AgSbO3/K0.5Ag0.5SbO3 heterostructure, pseudomorphic on SrTiO3(001); an ML model of a dielectric-dependent hybrid + spin-orbit coupling (remark: this method failed a lab check); electron barrier from the first layer into the second layer: -0.02 eV
monoclinic Sr3Pd3Zn (C2/m); ML-DFT (r2SCAN); predicted energy band gap: 0.00 eV
monoclinic CuHfO3 (Pc); ML-DFT (r2SCAN); predicted energy band gap: 0.75 eV
hexagonal TbMn2Si3 (P6/mmm), (10-10) facet; ML-DFT (r2SCAN); r2SCAN-calculated adsorption energy E_ads for CO: -1.75 eV
monolayer antimonene on NiSi2(111); ML-r2SCAN+rVV10 with HSE06 band edges (remark: this method failed a lab check); n-type Schottky barrier: 0.89 eV
a-B61C39 (ρ = 2.101 g/cm³); ML-r2SCAN+rVV10 (remark: a learned potential made the glass); E-modulus: 246 GPa
amorphous Si84Ti16 oxynitride with 40% N; an ML model of a learned potential; dens.: 2.78 g/cm³
cubic strontium fluoride (Fm-3m), migration of the F vacancy, ion charge: -1, path: the easiest; ML-r2SCAN on a learned potential's paths; migration barrier: 0.43 eV
In0.375Ga0.625As/Al0.625Ga0.375As0.875Sb0.125 on GaAs(001); ML-HSE06 + spin-orbit coupling (remark: this method failed a lab check); electron barrier from the first layer into the second layer: 0.60 eV
In3Te4 (Fd-3m); ML-r2SCAN+rVV10; predicted energy band gap: 0.00 eV
amorphous Sb84Ca16 oxynitride with 59% N; ML-r2SCAN+rVV10 (remark: a learned potential made the glass); E-modulus: 56 GPa
tetragonal CaCu2Si2 (I4/mmm), (103) facet; an ML model of the study of adsorption in HSE06 (starting from r2SCAN's structures); HSE06 adsorption energy of OH: -1.30 eV
interface between Sb(0001) and Sr-terminated SrHfO3(010); ML-r2SCAN+rVV10 with HSE06 band edges; n-type Schottky barrier: 3.81 eV
YNi/β-Ga2O3(-201) Schottky junction; ML-r2SCAN with HSE06 band edges (remark: this method failed a lab check); n-type Schottky barrier: -0.28 eV
trigonal In7GaAs8 (P312); ML-DFT (r2SCAN); low-frequency dielectric constant: 16.5
monoclinic TiTaVO6 (C2); ML-DFT (r2SCAN); shear modulus: 96 GPa
orthorhombic Ge3Si (Pmma); ML-r2SCANh; ion-clamped dielectric constant: 13.4
Au3Cu/AlGaSb2(110) Schottky junction; ML-DFT (r2SCAN); interfacial energy: 0.27 J m-2
monoclinic Fe11O16 (Cc); ML-hybrid DFT (HSE06); ion-clamped dielectric constant: 6.14
Sc6In6SiPd2 (Pmc21); ML-DFT (r2SCAN); predicted energy band gap: 0.00 eV
tetragonal lanthanum oxytelluride (I4/mmm), N replacing O; ML-r2SCAN with HSE06 band edges (remark: further charges may be stable); charge-state transition level (-1/0) referenced to the VBM: 0.07 eV
AgBi2TeS3 (R-3m), (01-18) surface; ML-r2SCAN+rVV10; surface energy per unit area: 0.36 J m-2
interface between La(111) and C-terminated W2C(110); ML-r2SCAN+rVV10 (remark: this method failed a lab check); interface separation energy: 3.25 J m-2
tetragonal Ba3CaSi4O12 (I4mm), neutral O vacancy, O-rich conditions; ML-DFT (r2SCAN); energy of formation: 5.60 eV